Rough figures, taken from calculations and perturbed at random

alpha-quartz SiO2 (P3221), Mg on Si's site next to interstitial Na; approximate hybrid DFT (HSE06) (remark: the host may rearrange around Mg_Si–Na_i(+1)); charge-state transition level (+1/0) referenced to the VBM 1.52 eV
ordered Hf$_{0.5}$Zr$_{0.5}$O$_{2}$ (Pc), Mg$_{\mathrm{Hf}}$-Y$_{\mathrm{Hf}}$ associate, ordered alloy structure; approximate hybrid DFT (HSE06) (remark: the host may rearrange around Mg_Hf–Y_Hf(+1); Mg_Hf–Y_Hf can rearrange into a lower defect); charge-state transition level (+1/0) referenced to the VBM 0.28 eV
2H-MoS2 (P63/mmc), C on S's site next to a vacancy of Mo; approximate hybrid DFT (HSE06) (remark: C_S–v_Mo can rearrange into a lower defect); charge-state transition level (0/-1) referenced to the VBM 0.6 eV
zinc-blende Si$_{0.5}$Ge$_{0.5}$, V$_{\mathrm{Ge}}$-H$_{\mathrm{i}}$ associate, ordered alloy structure; approximate hybrid DFT (HSE06) (remark: v_Ge–H_i(-1) can rearrange into a lower defect; v_Ge–H_i(-2) can rearrange into a lower defect); charge-state transition level (-1/-2) referenced to the VBM 0.4 eV
sapphire (Al$_{2}$O$_{3}$), C$_{\mathrm{Al}}$-Y$_{\mathrm{Al}}$ associate; approximate hybrid DFT (HSE06) (remark: C_Al–Y_Al(-3) can rearrange into a lower defect; C_Al–Y_Al(-3) is lower with its parts further apart; C_Al–Y_Al(-3) has rearranged away from the named sites); charge-state transition level (-1/-3) referenced to the VBM 6.64 eV
hafnon (HfSiO$_{4}$), Y$_{\mathrm{Hf}}$-V$_{\mathrm{O}}$ associate; approximate hybrid DFT (HSE06); charge-state transition level (+1/-1) referenced to the VBM 4.22 eV
ZnTe (F$\bar{4}$3m), V$_{\mathrm{Te}}$-H$_{\mathrm{i}}$ associate; approximate hybrid DFT (HSE06) (remark: the host may rearrange around v_Te–H_i(-1); v_Te–H_i can rearrange into a lower defect); charge-state transition level (+1/-1) referenced to the VBM 1.85 eV
4H-SiC (P6$_{3}$mc), Be$_{\mathrm{Si}}$-H$_{\mathrm{i}}$ associate; approximate hybrid DFT (HSE06); charge-state transition level (0/-1) referenced to the VBM -0.1 eV
wurtzite GaN, P$_{\mathrm{N}}$-F$_{\mathrm{i}}$ associate; approximate hybrid DFT (HSE06); charge-state transition level (+1/-1) referenced to the VBM 1.42 eV
baddeleyite-type HfO$_{2}$, N$_{\mathrm{O}}$-H$_{\mathrm{i}}$ associate; approximate hybrid DFT (HSE06) (remark: the host may rearrange around N_O–H_i(+5); N_O–H_i(+5) may not be converged); charge-state transition level (+5/+2) referenced to the VBM 1.31 eV
α-quartz GeO$_{2}$, Al$_{\mathrm{Ge}}$-V$_{\mathrm{O}}$ associate; approximate hybrid DFT (HSE06); charge-state transition level (+1/0) referenced to the VBM 3.35 eV
diamond cubic Si, S$_{\mathrm{Si}}$-Zn$_{\mathrm{Si}}$ associate; approximate hybrid DFT (HSE06); charge-state transition level (+1/0) referenced to the VBM 0.18 eV